Rough figures, taken from calculations and perturbed at random

When interstitially diffusing Ga, q = +3 in θ-Al2O3 is calculated with approximate r2SCAN, the long-range migration barrier (along [0 1 0]) is 0.56 eV. We ran approximate HSE06 on a Mg_Al substitution next to Si in place of one Al atom in rhombohedral perovskite LaAlO3 and found that its charge-conserving binding energy for Mg_Al(+1) + Si_Al(+1) → Mg_Al–Si_Al(+2) is -0.02 eV. We ran approximate HSE06 on the -5 state of the Al_Ti-V_Ti pair in TiO2 (I41/amd) (anatase) (remark: The guest and the vacancy have formal charges of one sign, so they may repel, and be kept together only by the definition) and found that its hopping barrier for long-range diffusion (within the (1 0 -1) plane) is 2.39 eV. We ran approximate HSE06 on Mg on Ga's site next to interstitial Li in wurtzite GaN and found that its binding energy (Fermi level at the conduction band's bottom) is 0.62 eV. When substitutional Ta on the Hf sublattice beside substitutional Ga on the Hf sublattice in Hf0.5Zr0.5O2 in hafnia's polar orthorhombic form, with Hf and Zr in alternate (001) planes is calculated with approximate HSE06 (remark: the host may rearrange around Ga_Hf–Ta_Hf(+2)), the transition level above valence band (+2/+1) is 0.01 eV. When Sn on Hf's site next to Sn on Hf's site in monoclinic HfO2 (P21/c) is calculated with approximate HSE06 (remark: some electrons of Sn_Hf–Sn_Hf(-4) may be the host's own; the host may rearrange around Sn_Hf–Sn_Hf(-4)), the binding energy of the complex formed via Sn_Hf(-2) + Sn_Hf(-2) → Sn_Hf–Sn_Hf(-4) is -0.63 eV. We ran approximate HSE06 on the Ge-on-Zr substitution directly beside Y substituting for Zr in monoclinic ZrO2 (remark: the host may rearrange around Ge_Zr–Y_Zr(+1)) and found that its energy gain upon Ge_Zr(+1) + Y_Zr(0) → Ge_Zr–Y_Zr(+1) is -0.09 eV. When a vacancy of Ge next to a vacancy of Ge in SiGe, ordered as zinc blende (the real alloy is random) is calculated with approximate HSE06 (remark: v_Ge–v_Ge(-1) can rearrange into a lower defect; v_Ge(0) can rearrange into a lower defect; v_Ge(-1) can rearrange into a lower defect), the pair binding energy at total charge -1 is 1.58 eV. When a complex of an iron atom occupying a titanium site and a V_O vacancy in antiferrodistortive SrTiO3 is calculated with approximate HSE06 (remark: sensitive to the host's soft mode; the perfect host can distort, which the reference lacks), the energy released by the reaction Fe_Ti(-1) + v_O(+2) → Fe_Ti–v_O(+1) is 0.2 eV. We ran approximate HSE06 on the Cr_i defect as a nearest neighbour of Ga on the Si sublattice in silicon and found that its distance of the +1/0 level below the conduction band is 0.38 eV. We ran approximate HSE06 on Si on Y's site next to Si on Y's site in cubic Y2O3 (Ia-3) (remark: the host may rearrange around Si_Y–Si_Y(0); the host may rearrange around Si_Y–Si_Y(-2)) and found that its position of the 0/-2 level above the VBM is 4.87 eV. When a single Y atom replacing Al in the first coordination shell of the Li_Al substitutional defect in wurtzite AlN (P63mc) is calculated with approximate HSE06 (remark: the host may rearrange around Li_Al–Y_Al(+1)), the binding energy of the +1 complex is 0.98 eV. When Sn substituting for In next to H at an interstitial site in zinc-blende InP is calculated with approximate HSE06, the binding energy (positive if they attract) (Fermi level at the conduction band's bottom) is 1.05 eV. We ran approximate HSE06 on a complex of a N_O substitution and substitutional N on the O sublattice in rutile GeO2 (P42/mnm) and found that its binding energy with the Fermi level at the conduction band's bottom is -0.54 eV. We ran approximate HSE06 on the O_i defect and the Si vacancy on neighbouring sites in β-Si3N4 (remark: v_Si–O_i(-2) can rearrange into a lower defect; v_Si–O_i can rearrange into a lower defect) and found that its -2/-3 ionization level above the VBM is 2.64 eV. We ran approximate HSE on vanadium on the Si site complexed with the H interstitial in 4H-SiC and found that its binding energy Eb (vanadium(Si)^{×} + H(i)^{•} ⇌ (vanadium(Si)-H(i))^{•}, > 0 is attractive) is 0.6 eV.